# Properties predicted by machine learning

## VMo2Si2N6 (space group P-3m1)
ML-r2SCAN results
ε2^inter(2 eV): 3.14

## La2CoGe7 (space group I41md)
ML-r2SCAN results
ε2^inter(2 eV): 27.7

## Ru6Zn2B (space group Fm-3m)
ML-r2SCAN results
ε2^inter(2 eV): 21.5

## BaAlSn (space group P63/mmc)
ML-r2SCAN results
ε2^inter(2 eV): 14.9

## Mn3Co4Ga (space group I4/mmm)
ML-r2SCAN results
ε2^inter(2 eV): 14.9

## Ca2ZrRu5B2 (space group P4/mbm)
ML-r2SCAN results
ε2^inter(2 eV): 10.4

## ZnGe2As (space group R3m)
ML-r2SCAN+rVV10 results
ε2^inter(2 eV): 7.7

## AuMnAl5 (space group P4/mmm)
ML-r2SCAN results
ε2^inter(2 eV): 26.5

## Bi3Ag2Zn2 (space group Cmmm)
ML-r2SCAN results
ε2^inter(2 eV): 20.5

## Mn3Ga4 (space group Immm)
ML-r2SCAN results
ε2^inter(2 eV): 21.9

## LaGa2Te4 (space group Cmcm)
ML-r2SCAN results
ε2^inter(2 eV): 6.9

## Sc2Mg2Li2AuFe (space group P63mc)
ML-r2SCAN results
ε2^inter(2 eV): 13.5

## Ti8AgPt3 (space group P4/mmm)
ML-r2SCAN results
ε2^inter(2 eV): 30.3

## W4CuN2 (space group Cmcm)
ML-r2SCAN results
ε2^inter(2 eV): 25.3

## V4WCo (space group P4/mmm)
ML-r2SCAN results
ε2^inter(2 eV): 29.0

## Y3Nb3Ge2Si (space group P-62m)
ML-r2SCAN results
ε2^inter(2 eV): 19.8